A fitted model's guesses (not first-principles results)

With ML-HSE06 hybrid DFT, we obtain for BaMn2(PO4)2 [P-1] an ε_inf of 2.78.
With ML-r2SCAN meta-GGA, we obtain for a neutral carbon-site vacancy (V(C)) in YPd2B2C [I4/mmm] (in the carbon-rich limit) a ΔE_f of 0.35 eV.
Calculations on Be6PN3 [Ia-3] with ML-r2SCAN meta-GGA yield a r2SCAN-BTE orientationally averaged lattice thermal conductivity at 300 K in the isotopically pure limit of 23.9 W/mK.
With ML-r2SCAN meta-GGA, we obtain for the Co3Hf/amorphous HfO2 interface (remark: a learned potential made the glass; this method failed a lab check) a metal gate effective work function of 3.89 eV.
With ML-r2SCAN+rVV10, we obtain for amorphous Si29.4Hf5.5Al1.8O44.2N19 (remark: a learned potential made the glass) an E-modulus of 119 GPa.
With ML-r2SCAN meta-GGA, we obtain for Cu2WO5 [C2] (remark: without LO-TO splitting) a highest phonon wavenumber at q = 0 (without LO–TO splitting) of 914 cm-1.
Calculations on a Rh2O3(010) [Pbcn]/SiGe(110) [F-43m] junction with ML-r2SCAN+rVV10 with HSE06 band edges yield an E_v(film) - E_v(substrate) of -1.35 eV.
Calculations on Y2Cr7N9 [C2/m] with ML-HSE06 hybrid DFT yield a formation energy of -0.95 eV per atom.